Machine-learning estimates, not calculations

Compound & Space group & Case & Functional & Remark & Result \\
\hline
tetragonal tin monoxide & - & (Be$_{\mathrm{Sn}}$–Al$_{\mathrm{Sn}}$) defect complex & ML-predicted HSE06 hybrid DFT & - & complex binding energy for neutral pair from neutral constituents (positive means attraction) 0.23 eV \\
monoclinic HZO (HfZrO$_4$) & Pc, #7 & (S$_{\mathrm{O}}$–Cu$_{\mathrm{Hf}}$) defect complex, an ordered alloy & surrogate HSE06 hybrid DFT & - & complex binding energy for Cu$_{\mathrm{Hf}}^{-1}$ + S$_{\mathrm{O}}^{+4}$ ⇌ (Cu$_{\mathrm{Hf}}$–S$_{\mathrm{O}}$)$^{+3}$ (positive means attraction) 3.98 eV \\
bixbyite scandium oxide & - & (Sr$_{\mathrm{Sc}}$–Li$_{\mathrm{Sc}}$) defect complex & ML-predicted HSE06 hybrid DFT & shallow levels aren't counted & ε(-2/-1) − E$_v$ 1.74 eV \\
2H-MoS2 & P63/mmc & interstitial Fe next to interstitial vanadium (V, which isn't a vacancy) & ML-predicted HSE06 hybrid DFT & - & complex binding energy for Fe$_{\mathrm{i}}^{+1}$ + vanadium$_{\mathrm{i}}^{+1}$ ⇌ (Fe$_{\mathrm{i}}$–vanadium$_{\mathrm{i}}$)$^{+2}$ (positive means attraction) 0.04 eV \\
CuAu-I ordered InGaAs2 & P-4m2 & O on As's site next to interstitial Ni, an ordered alloy & ML-estimated HSE06 hybrid DFT & - & complex binding energy for E$_F$ = E$_v$ + E$_g$/2 (positive means attraction) 0.35 eV \\
diamond cubic Si & Fd-3m & interstitial F next to interstitial Mn & ML-estimated HSE06 hybrid DFT & - & complex binding energy for neutral pair from neutral constituents (positive means attraction) 1.8 eV \\
alpha-alumina & - & (Mg$_{\mathrm{Al}}$–Be$_{\mathrm{Al}}$) defect complex & ML-predicted HSE06 hybrid DFT & - & complex binding energy for neutral pair from neutral constituents (positive means attraction) 0.88 eV \\
zincblende gallium arsenide & - & (Sn$_{\mathrm{Ga}}$–Ba$_{\mathrm{Ga}}$) defect complex & ML-HSE06 hybrid DFT & - & complex binding energy for Ba$_{\mathrm{Ga}}^{-1}$ + Sn$_{\mathrm{Ga}}^{+1}$ ⇌ (Ba$_{\mathrm{Ga}}$–Sn$_{\mathrm{Ga}}$)$^{0}$ (positive means attraction) 0.28 eV \\